Estimated by a model fitted to DFT

{"formula": "4H-silicon carbide", "case": "nearest-neighbor Si_C–Zn_Si pair", "xc": "estimated HSE06 hybrid DFT", "remark": "shallow levels aren't counted", "transition level below conduction band (0/-1) [eV]": 1.98}
{"formula": "α-quartz silicon dioxide", "sg": "P3221", "case": "nearest-neighbor C_i–N_i pair", "xc": "ML-predicted HSE06 hybrid DFT", "remark": "shallow levels aren't counted", "transition level below conduction band (+2/+1) [eV]": 7.53}
{"formula": "CaF2 (calcium fluoride)", "sg": "Fm-3m", "case": "nearest-neighbor Zr_Ca–F_i pair", "xc": "ML-estimated HSE06 hybrid DFT", "remark": "shallow levels aren't counted", "transition level below conduction band (+1/0) [eV]": 2.36}
{"formula": "cubic yttria", "sg": "Ia-3", "case": "nearest-neighbor N_O–N_O pair", "xc": "ML-HSE06 hybrid DFT", "remark": "shallow levels aren't counted", "transition level below conduction band (+1/0) [eV]": 2.66}
{"formula": "monoclinic zirconium dioxide", "case": "nearest-neighbor Ag_Zr–v_O pair", "xc": "ML-HSE06 hybrid DFT", "remark": "shallow levels aren't counted", "transition level below conduction band (-1/-3) [eV]": 0.83}
{"formula": "cubic cerium dioxide", "case": "nearest-neighbor Ce_i–Mn_i pair", "xc": "ML-HSE06 hybrid DFT", "remark": "shallow levels aren't counted", "transition level below conduction band (+2/+1) [eV]": 0.34}